{"compound": "RaMgSiSe₄", "space_group": "P2₁/m", "method": "ML-HSE06", "predicted band gap [eV]": 3.0}
{"compound": "BaTe3(BO3)4", "space_group": "C2/c", "method": "ML-HSE06", "predicted band gap [eV]": 3.9}
{"compound": "CeZnCrO₆", "space_group": "P2₁2₁2", "method": "ML-HSE06", "predicted band gap [eV]": 2.9}
{"compound": "CsPt(HF₂)F₄", "space_group": "P1̄", "method": "ML-GW (G0W0 from r2SCAN)", "predicted band gap [eV]": 6.4}